Output of a DFT surrogate (not simulated directly):

Calculations on the magnesium gallium oxide MgGa2O4 in R3m, no. 160 with ML-r2SCAN+U yield a hole effective mass mh* of 4 m_0.

Calculations on the (001) surface plane of La-Er-Pd compound LaErPd2 in P4/mmm, no. 123 with ML-r2SCAN yield a WF of 2.4 eV.

Calculations on C14H14N2 in P-1, no. 2 with ML-r2SCAN+rVV10 yield an average electron effective mass of 4 m_0.

Calculations on W5Si3 on α-Ga2O3(0001) with ML-r2SCAN with HSE06 band edges (remark: this method failed a lab check) yield an n-type barrier height of 0.6 eV.

Calculations on Zn3Te2Cl2 in I213 with ML-r2SCAN and r2SCAN+rVV10 yield an ε_inf of 5.0.

With ML-r2SCAN, we obtain for the Ba-Mg-Pd compound Ba9MgPd2 in F-43m, no. 216 a shear elastic modulus of 6 GPa.

Calculations on amorphous Si17As4Se64S15 with an ML model of a learned potential yield a volumetric mass density of 3.3 g/cc.

With ML-r2SCAN+rVV10, we obtain for cubic BaO(100) on top of orthorhombic V3B4(001), lattice match 2 (remark: this method failed a lab check) a separation work of 1.8 J m⁻².

With ML-r2SCAN, we obtain for Ca2La2MgScSn2 in F-43m, no. 216 a bulk resistivity at room temperature of 94 μΩ·cm.

With ML-HSE06, we obtain for a substitutional carbon impurity at the nitrogen site (C_N) in Ga7BN8 in Cm, no. 8 (remark: further charges may be stable) a (0/-1) level relative to the valence band maximum of 1.1 eV.

Calculations on the Ti-Nb-Pd-Al compound TiNbPdAl in P-3m1, no. 164 with ML-r2SCAN yield a ΔHf of -0.5 eV atom⁻¹.

With ML-HSE06 with spin–orbit coupling, we obtain for the InAs0.125P0.5625Sb0.3125/InAs0.25P0.4375Sb0.3125 heterojunction, pseudomorphic on InP(001) (remark: this method failed a lab check) a VBM of InAs0.125P0.5625Sb0.3125 relative to InAs0.25P0.4375Sb0.3125 of 0.0 eV.